Estimates for ideal, clean interfaces

film of hexagonal MnAs(10$\bar{1}$0) on tetragonal BaHBr(001) / ML-predicted r2SCAN+rVV10 (remark: this method failed a lab check: work of separation) / work of separation (WoS): 0.2 J/m^2
Pnma Ni2Ge(101) on C2/c ZrMo2O8(001) / ML-predicted r2SCAN+rVV10 (remark: this method failed a lab check: work of separation) / work of separation (WoS): 0.7 J/m^2
film of orthorhombic Nb$_{3}$B$_{4}$(001) on hexagonal CdS(10$\bar{1}$0) / ML-predicted r2SCAN+rVV10 (remark: this method failed a lab check: work of separation) / work of separation (WoS): 1.8 J/m^2
P42/mnm TaO2(101) on R-3 La4Ti3O12(0001) / ML-predicted r2SCAN+rVV10 (remark: this method failed a lab check: work of separation) / work of separation (WoS): 1.4 J/m^2